Learned estimates of DFT results for materials that may not exist (not simulated directly).

## (110) triclinic NaBiTeS surface in P1
ML-r2SCAN+rVV10 results
surface energy: 0.37 J/m^2

## (111) monoclinic Sc$_{3}$MgC surface in C2/m
ML-r2SCAN+rVV10 results
surface energy: 1.37 J/m^2

## Ti3Fe9Si4 in Amm2, (122) surface
ML-r2SCAN results
surface energy: 2.24 J/m^2

## (101) tetragonal RbRu$_{2}$S$_{2}$ surface in I4/mmm
ML-r2SCAN results
surface energy: 0.87 J/m^2